Sr4BiNTe (space group Cmcm); ML-r²SCAN+rVV10; electron effective mass mn* (density of states): 0.3 m0
RaMg2OsH8 (space group P42/mmc); ML-DFT (r2SCAN); electron effective mass mn* (density of states): 0.9 m0